Estimated by a model fitted to DFT

{"formula": "baddeleyite (ZrO₂)", "case": "(Ta(Zr)–In(Zr)) defect complex", "xc": "surrogate HSE", "pair binding energy (positive = bound) for (In(Zr)–Ta(Zr))⁰ from In(Zr)⁻¹ + Ta(Zr)⁺¹ [eV]": 0.28}
{"formula": "4H-SiC", "sg": "P6₃mc", "case": "(Sc(C)–Al(C)) defect complex", "xc": "ML-HSE", "pair binding energy (positive = bound) for neutral pair from neutral constituents [eV]": 1.18}
{"formula": "monoclinic HfO₂", "sg": "P2₁/c", "case": "(Zr(Hf)–Cd(Hf)) defect complex", "xc": "estimated HSE", "pair binding energy (positive = bound) for neutral pair from neutral constituents [eV]": 0.07}
{"formula": "AlAs", "sg": "F-43m", "case": "Zn migration by the interstitial mechanism, zinc-blende, charge 0", "xc": "ML-estimated r²SCAN", "migration barrier [eV]": 0.83}
{"formula": "GaAs", "case": "(Mn(Ga)–Mg(Ga)) defect complex", "xc": "ML-predicted HSE", "pair binding energy (positive = bound) for (Mg(Ga)–Mn(Ga))⁰ from Mg(Ga)⁻¹ + Mn(Ga)⁺¹ [eV]": 0.31}
{"formula": "zircon-type ZrSiO₄", "case": "V(O)-mediated C(O) diffusion, 2+ charge state", "xc": "ML-HSE", "migration barrier [eV]": 2.25}
{"formula": "Si", "case": "(Te(Si)–Pd(Si)) defect complex", "xc": "estimated HSE", "remark": "shallow levels aren't counted", "(+1/0) charge transition level above the VBM [eV]": 0.69}
{"formula": "monoclinic ordered Hf₀.₅Zr₀.₅O₂", "sg": "Pc", "case": "(Ge(Zr)–C(Hf)) defect complex, ordered alloy", "xc": "ML-estimated HSE", "pair binding energy (positive = bound) for (C(Hf)–Ge(Zr))⁻⁶ from C(Hf)⁻⁴ + Ge(Zr)⁻² [eV]": -0.12}
{"formula": "ZnO", "case": "(V(O)–Sc(Zn)) defect complex", "xc": "ML-estimated HSE", "pair binding energy (positive = bound) for (Sc(Zn)–V(O))⁺³ from Sc(Zn)⁺¹ + V(O)⁺² [eV]": -1.25}
{"formula": "α-Al₂O₃", "case": "(Oᵢ–Nb(Al)) defect complex", "xc": "ML-predicted HSE", "remark": "shallow levels aren't counted", "acceptor ionization energy (0/-1) [eV]": 4.85}
{"formula": "monoclinic Ga₂O₃", "case": "(Cuᵢ–N(O)) defect complex", "xc": "ML-HSE", "pair binding energy (positive = bound) for (N(O)–Cuᵢ)⁺² from N(O)⁰ + Cuᵢ⁺² [eV]": 0.29}
{"formula": "alpha-quartz SiO₂", "case": "complex formed by vanadium in an interstitial position and F in an interstitial position", "xc": "ML-predicted HSE", "remark": "shallow levels aren't counted", "(+1/0) charge transition level above the VBM [eV]": 4.48}